Machine-learning estimates, not calculations

Compound & Functional & Remark & Ideal work of separation (W_sep) [J/m²] \\
\hline
P63/mmc Ru(10-10) on I4/mmm NbPd3(101) & ML-predicted r2SCAN+rVV10 & - & 5.93 \\
cubic YPt3(110) grown on zinc-blende BN(110) & ML-predicted r2SCAN+rVV10 & this method failed a lab check: work of separation & 1.88 \\